A fitted model's guesses for materials that may not exist (not first-principles results).

When Sc3Sr2In4 (C2/m) is calculated with ML-DFT (r2SCAN), the transverse sound velocity is 2.27 km s⁻¹.